Ag3RuO3F3 [R3], (40-41) surface
functional: ML-DFT-r2SCAN
specific surface energy: 0.32 J/m²

orthorhombic vanadyl arsenate [Pnma]
functional: ML-DFT-r2SCAN
electronic dielectric constant: 4.06

rhombohedral antimony [R-3m], dilute limit of Mn doping
functional: ML-r2SCAN+rVV10
solution energy E_sol (elemental solute reference): 0.63 eV

TiOBr [Pmmn]
functional: ML-DFT-HSE06
electronic dielectric constant: 4.11

monoclinic InAlF4 [C2/c]
functional: ML-G0W0 with spin-orbit coupling
predicted band gap: 4.83 eV

amorphous B59N41 (density 2.589 g/cm³)
functional: ML-r2SCAN+rVV10
remark: a learned potential made the glass
Young's modulus: 319 GPa

amorphous HfO2–crystalline NbRu interface
functional: ML-DFT-r2SCAN
remark: a learned potential made the glass
work of separation with slabs frozen at the interface geometry: 3.18 J/m²

SrSn2GeSe2O2 [C2]
functional: ML-r2SCAN+rVV10
hole mass: 0.50 m₀

tetragonal TiPd7 [P4/mmm]
functional: ML-DFT-r2SCAN
modulus of rigidity: 65 GPa

hexagonal LuNi2BPd2 [P6/mmm]
functional: ML-DFT-PBEsol
bulk resistivity at room temperature: 16.1 μΩ-cm

crystalline TaCaN2 on amorphous ZrO2
functional: ML-DFT-r2SCAN
remark: a learned potential made the glass
work of separation with slabs frozen at the interface geometry: 2.61 J/m²

orthorhombic Rb2SbCl5·H2Nb [Pnma]
functional: ML-r2SCAN+U and HSE06
static relative permittivity: 7.4

La [R-3m], dilute Sn solute
functional: ML-r2SCAN+rVV10
solution energy E_sol (elemental solute reference): -1.73 eV

BaSO4 (001) with a Cu (111) overlayer
functional: ML-r2SCAN+rVV10 with HSE06 band edges
φ_Bn: 4.18 eV

trirutile V2WO6(100) surface, from the bulk band edges
functional: ML-r2SCAN+U
VBM depth below vacuum: 6.49 eV

CaBiZnO2(AsO4) [P21/c]
functional: ML-DFT-HSE06
electronic dielectric constant: 3.68

tetragonal Sr2Ti2O5Cl2 [I4/mmm]
functional: ML-r2SCAN and r2SCAN+rVV10
static relative permittivity: 45.2

P63mc ZnO(10-10) on R-3 ZnSnF6(01-12)
functional: ML-r2SCAN+rVV10
remark: this method failed a lab check
work of separation: 0.88 J/m²

tetragonal Sr4GeP [P4/mcc]
functional: ML-DFT-r2SCAN
modulus of rigidity: 20.3 GPa

CoSi2 (111)/PtS2 monolayer contact
functional: ML-r2SCAN+rVV10
unrelaxed interfacial cleavage energy: 0.58 J/m²

Ir (111)/BiOCl monolayer contact
functional: ML-r2SCAN+rVV10 with HSE06 band edges
remark: this method failed a lab check
φ_Bn: 0.27 eV

Ta2O5 (100) covered by Na (110), fit 2
functional: ML-r2SCAN+rVV10 with HSE06 band edges
remark: this method failed a lab check
φ_Bn: 0.20 eV

tetragonal barium triselenide(001) surface [P-421m], from the bulk band edges
functional: ML-DFT-r2SCAN
VBM depth below vacuum: 6.07 eV

orthorhombic iron(II) selenate [Cmcm], chlorine on the oxygen site (ClO)
functional: ML-r2SCAN with HSE06 band edges
remark: further charges may be stable
transition level ε(+/0) measured from the VBM: 1.25 eV